Rough figures, taken from calculations and perturbed at random

Within approximate HSE06, Hf substituting for In beside a Ge_In substitution in c-In2O3 is found to have a charge-neutral pair binding energy of 0.08 eV.

Within approximate HSE06, the nearest-neighbour pair of the C vacancy and N occupying one C site in 4H-SiC is found to have a fixed-charge binding energy for N_C(+1) + v_C(-1) → N_C–v_C(0) of 1.46 eV.

Within approximate HSE06, the nearest-neighbour configuration of a single Te atom replacing Sb and a single Sb vacancy in zinc-blende GaSb (remark: the host may rearrange around Te_Sb–v_Sb(+2); Te_Sb–v_Sb can rearrange into a lower defect; v_Sb can rearrange into a lower defect) is found to have a binding energy (positive if they attract) (Te_Sb(+1) + v_Sb(+1) → Te_Sb–v_Sb(+2)) of -0.13 eV.

Ti at a site normally held by Al in the first coordination shell of the Li-on-Al substitution in w-AlN was studied in approximate HSE06, where its binding energy (positive if they attract) (between neutral defects) equals 3.41 eV.

Within approximate HSE06, the first-neighbour pair formed by a vacancy left by a missing B atom and S substituting for N in cubic BN (remark: S_N–v_B(0) has rearranged away from the named sites) is found to have a binding energy for S_N(+1) + v_B(-1) → S_N–v_B(0) of 4.01 eV.

Within approximate HSE06, a gallium atom occupying an aluminum site paired with yttrium at an aluminum site in α-Al2O3 [R-3c] is found to have a fixed-charge binding energy for Ga_Al(0) + Y_Al(+1) → Ga_Al–Y_Al(+1) of 0.02 eV.

The nearest-neighbour configuration of one H atom in an interstitial position and the F interstitial in α-quartz SiO2 was studied in approximate HSE06 (remark: F_i can rearrange into a lower defect), where its binding energy for F_i(-1) + H_i(-1) → F_i–H_i(-2) equals -0.42 eV.

A complex of the Li_i defect and a single C atom replacing N at nearest-neighbour separation in wurtzite GaN was studied in approximate HSE06, where its reaction energy gain for C_N(0) + Li_i(+1) → C_N–Li_i(+1) equals 0.29 eV.

Within approximate HSE06, the F_O-V_O pair in MgO [Fm-3m] is found to have an energy released by the reaction F_O(+1) + v_O(0) → F_O–v_O(+1) of 0.12 eV.

Within approximate HSE06, interstitial F next to interstitial H in fluorite CaF2 is found to have a binding energy (positive if they attract) (between neutral defects) of 6.13 eV.

Within approximate HSE06, the Ga_Zn-Hf_In pair in InGaZnO4 [P2/m] (an ordered alloy) is found to have a binding energy for E_F pinned at the conduction band's bottom of -0.65 eV.

A single Al atom replacing Ti and Mg substituting for Ti on neighbouring sites in anatase TiO2 [I41/amd] was studied in approximate HSE06 (remark: the host may rearrange around Al_Ti–Mg_Ti(+1); a lower state of Al_Ti–Mg_Ti(+1) may be missing; the host may rearrange around Mg_Ti(+1)), where its binding energy (positive if they attract) (Al_Ti(0) + Mg_Ti(+1) → Al_Ti–Mg_Ti(+1)) equals 1.6 eV.

The Se-on-Si substitution next to one Pt atom in place of a host Si atom in Si-I was studied in approximate HSE06, where its binding energy (Fermi level at the valence band's top) equals 0.43 eV.

N substituting for O directly beside Li occupying one Ga site in β-Ga2O3 was studied in approximate HSE06, where its binding energy for Li_Ga(0) + N_O(+2) → Li_Ga–N_O(+2) equals 3.41 eV.

Within approximate HSE06, Si in place of one In atom next to the P vacancy in zinc-blende InP is found to have a binding energy (attraction positive) for Si_In(+1) + v_P(+1) → Si_In–v_P(+2) of -0.81 eV.

Within approximate HSE06, interstitial Zn in the first coordination shell of a single Mg atom replacing Zn in wurtzite ZnO (remark: Mg_Zn–Zn_i(+2) has rearranged away from the named sites) is found to have an energy lowering upon pairing, Mg_Zn(0) + Zn_i(+2) → Mg_Zn–Zn_i(+2) of 0.33 eV.